1. amorphous Zr38Nb32La18Bi12 oxide: ML-r²SCAN with HSE06's shift (remark: a learned potential made the glass; this method failed a lab check) estimated optical band gap (Tauc) 4.21 eV
2. crystalline RuTa/amorphous ZrO2 interface, with 7 O/nm² at the interface: ML-r²SCAN (remark: a learned potential made the glass; this method failed a lab check) EWF 4.29 eV
3. crystalline Mo3Ba on amorphous Al2O3: ML-r²SCAN (remark: a learned potential made the glass) unrelaxed Wad 2.51 J m⁻²
4. rhombohedral TaZnGaCu(01-15) surface (No. 166): ML-r²SCAN work function 4.46 eV
5. interface of SrZr0.25Hf0.75O3 with Y0.5Bi0.5Sc0.25In0.75O3 (substrate: PrScO3(001)): an ML model of a dielectric-dependent hybrid+SOC (remark: this method failed a lab check) CBO (Y0.5Bi0.5Sc0.25In0.75O3 − SrZr0.25Hf0.75O3) -0.71 eV
6. hexagonal NaTaTe2 (No. 194): ML-r²SCAN+D4 isotope-pure κph at room temperature, averaged over directions (BTE, r2SCAN) 4.3 W/mK
7. monoclinic MnZn2Pd4Au2 (No. 6): ML-r²SCAN estimated band-gap energy 0.00 eV
8. Cu3NbSe4(100) (P-43m) with a WC(10-10) (P-6m2) overlayer: ML-r²SCAN+rVV10 with HSE06 band edges (remark: this method failed a lab check) electron injection barrier 1.52 eV
9. orthorhombic Rb2Sr2Ca5(010) surface (No. 63): ML-RPBE ΔE_H (RPBE) -0.42 eV
10. Li(110) (Im-3m)/SrBi2O4(100) (C2/m) stack: ML-r²SCAN+rVV10 (remark: this method failed a lab check) work of separation 0.80 J m⁻²
11. monoclinic YTiO3Br (No. 12), v_O: ML-r²SCAN with HSE06 band edges (remark: further charges may be stable) (+/0) thermodynamic transition level above the valence band edge 3.71 eV
12. GaP0.375Sb0.625/In0.4375Al0.25Ga0.3125As0.125P0.875 on InP(110): ML-HSE06+SOC (remark: this method failed a lab check) CBO (In0.4375Al0.25Ga0.3125As0.125P0.875 − GaP0.375Sb0.625) -0.21 eV
13. tetragonal BScAs2 (No. 115), v_As: ML-DD-RSH-CAM (remark: further charges may be stable) (+/0) thermodynamic transition level above the valence band edge 0.81 eV
14. orthorhombic Ra2ZnSb2 (No. 72), Ra_Sb–Sb_Ra double antisite, charge: 0: ML-r²SCAN+rVV10 total energy change on exchanging the positions of two nearby atoms 4.38 eV
15. monoclinic GaTa3O9 (No. 15): ML-HSE06 with spin-orbit coupling where it matters, over all directions effective mass of electrons 1.54 m_0
16. Pt/SiGe(110) stack: ML-r²SCAN interface energy -3.57 J m⁻²
17. cubic Ba10Sn3P2SeS12 (No. 227): ML-r²SCAN+rVV10 effective mass of electrons 0.48 m_0
18. orthorhombic Fe3Si4(101) surface (No. 71): ML-r²SCAN work function 4.79 eV
19. Ama2 Sr2GeSe4(100) on Pnma Bi2S3(100): ML-r²SCAN+rVV10 with HSE06 band edges VBO (Sr2GeSe4 − Bi2S3) 0.40 eV
20. orthorhombic KMg2ScCd2Se6 (No. 42), T = 300 K: ML-r²SCAN+rVV10 phonon thermal conductivity of the isotopically pure crystal 1.38 W/mK
21. rhombohedral Ni3MoO6 (No. 146): ML-r²SCAN+U effective mass of electrons 3.2 m_0
22. monoclinic Al2SiO5 (No. 5), migration of the Al vacancy, ion charge: 2, path: the easiest: ML-HSE06 on a learned potential's paths migration barrier 1.57 eV
23. triclinic CuGa3TeS4 (No. 1): ML-r²SCAN estimated band-gap energy 1.65 eV
24. Al-Y-Sr-O-N glass (cation ratio Al:Y:Sr = 56:30:14, N/(N+O) = 0.34): ML-r²SCAN (remark: a learned potential made the glass) ΔE_form -2.61 eV atom⁻¹
25. monoclinic C12H12Cl4Cu2B6(11-1) surface (No. 15), from the bulk band edges: ML-HSE06 valence band maximum below the vacuum level 5.81 eV
26. orthorhombic Ag3SbTe4 (No. 31): ML-r²SCAN shear modulus 10.7 GPa
27. P21/c ZrO2(110) on Pnma BiF3(100): ML-r²SCAN+rVV10 (remark: this method failed a lab check) work of separation 1.51 J m⁻²
28. rhombohedral HgCdTe2(11-20) surface (No. 160): ML-r²SCAN valence band maximum below the vacuum level 5.32 eV
29. monoclinic ZrTaPd6 (No. 6): ML-r²SCAN B0 201 GPa
30. Tb3InC (Pm-3m), (221) surface: ML-r²SCAN+rVV10 work function 2.93 eV
31. hexagonal Sc2GaO(30-31) surface (No. 194): ML-r²SCAN γ_surf 1.28 J m⁻²
32. Al2HfS5 (I41/amd): ML-r²SCAN+rVV10 estimated band-gap energy 1.17 eV